Machine-learning estimates, not calculations

* Fm-3m LaMg3(100) on Pm-3m HfRu(100): surrogate r2SCAN+rVV10 work of separation 4 J/m²
* cubic Li$_2$AgSb(110)/cubic RbAu(110) junction: surrogate r2SCAN+rVV10 work of separation 0.7 J/m²